Estimates for ideal, clean interfaces

ML-predicted r2SCAN+rVV10 gives Ta2GaC (0001) [P63/mmc] on CdTe (110) [F-43m] (remark: this method failed a lab check: work of separation) a work of separation of 2.02 J/m2.

ML-predicted r2SCAN+rVV10 predicts that P63mc MgTe(11-20) on C2/c Bi2Se3O10(100) has a work of separation of 0.53 J/m2.

ML-predicted r2SCAN+rVV10 gives Y3Ge4 (001) [Cmcm] on W2B (101) [I4/mcm] a work of separation of 3.66 J/m2.

ML-predicted r2SCAN+rVV10 gives TaSi2 (10−11) with a Pt (111) overlayer (remark: this method has passed no lab check, and failed one on pairs that react) a work of separation of 4.39 J/m2.

ML-predicted r2SCAN+rVV10 predicts that Fm-3m Cu(111) on P-421m AgYTe2(100) (remark: this method failed a lab check: work of separation) has a work of separation of 1.33 J/m2.

ML-predicted r2SCAN+rVV10 predicts that ZrMo2 (100) [Fd-3m] on CdSe (100) [F-43m] (remark: this method failed a lab check: work of separation) has a work of separation of 2.52 J/m2.

ML-predicted r2SCAN+rVV10 predicts that PdGe (111) [Pnma] on Cu (100) [Fm-3m] has a work of separation of 2.62 J/m2.

ML-predicted r2SCAN+rVV10 gives Cs (100) [Im-3m] on La (111) [Fm-3m] a work of separation of 0.42 J/m2.

ML-predicted r2SCAN+rVV10 gives Mn2Au (001) [I4/mmm] on Rb2PtS2 (001) [Immm] (remark: this method failed a lab check: work of separation) a work of separation of 0.4 J/m2.

ML-predicted r2SCAN+rVV10 gives Na (110) [Im-3m] on Pd5B2 (100) [C2/c] a work of separation of 1.81 J/m2.

ML-predicted r2SCAN+rVV10 gives NbSb2 (001) [C2/m] on Ag2O3 (010) [Fdd2] (remark: this method failed a lab check: work of separation) a work of separation of 7.67 J/m2.

ML-predicted r2SCAN+rVV10 predicts that Fm-3m VN(100) on Pnma Nb2C(100) has a work of separation of 2.86 J/m2.

ML-predicted r2SCAN+rVV10 gives Fm-3m CaS(100) on Fm-3m Cs2ZrCl6(110) a work of separation of 0.18 J/m2.

ML-predicted r2SCAN+rVV10 predicts that LaInO3 (001) with a Pt (001) overlayer (remark: this method failed a lab check: a work of adhesion's change between two substrates) has a work of separation of 1.83 J/m2.

ML-predicted r2SCAN+rVV10 predicts that P-6m2 NbN(10-10) on P63/mmc C(0001) has a work of separation of 0.5 J/m2.

ML-predicted r2SCAN+rVV10 gives AlAs (100) [F-43m] on ZnSb (100) [Pbca] a work of separation of 1.58 J/m2.

ML-predicted r2SCAN+rVV10 gives YZn (100) [Pm-3m] on NdTe (100) [Fm-3m] a work of separation of 1.45 J/m2.

ML-predicted r2SCAN+rVV10 predicts that Ta2C (10-10) [P-3m1] on LaOS (201) [Cmce] (remark: this method failed a lab check: work of separation) has a work of separation of 2.97 J/m2.

ML-predicted r2SCAN+rVV10 gives RbAlF4 (001) [P4/mbm] on Ca2Ta2O7 (100) [Fd-3m] a work of separation of 0.26 J/m2.

ML-predicted r2SCAN+rVV10 predicts that Cu2O (110) [Pn-3m] on CuAlTe2 (110) [I-42d] has a work of separation of 1.21 J/m2.

ML-predicted r2SCAN+rVV10 predicts that YSe (100) [Fm-3m] on BaPdS2 (010) [Cmcm] (remark: this method failed a lab check: work of separation) has a work of separation of 0.92 J/m2.

ML-predicted r2SCAN+rVV10 predicts that Pnma ZrGe(001) on P-3m1 CaMg2Sb2(0001) (remark: this method failed a lab check: work of separation) has a work of separation of 1.25 J/m2.

ML-predicted r2SCAN+rVV10 predicts that ZrRh3 (111) [Pm-3m] on HfS2 (0001) [P-3m1] (remark: this method failed a lab check: work of separation) has a work of separation of 1.7 J/m2.

ML-predicted r2SCAN+rVV10 predicts that Y2Si2O7 (110) with a CuPd (110) overlayer (remark: this method failed a lab check: a work of adhesion's change between two substrates) has a work of separation of 1.08 J/m2.